Estimates from a network trained on simulations for possibly hypothetical materials:

Crystal, Space group, Case, Method, Specific surface energy [J/m^2]
Co3 Ta8 W2, P-1, (001) face, ML-r2SCAN meta-GGA, 2.9
BiPt2Ni7F24, R3m, (12-32) surface, ML-r²SCAN+rVV10, 0.8
Cd1 N2 Ti1, P2/c, (111) face, ML-r2SCAN meta-GGA, 1.0
Nb14 S5, Pnma, (201) face, ML-DFT (PBEsol), 2.0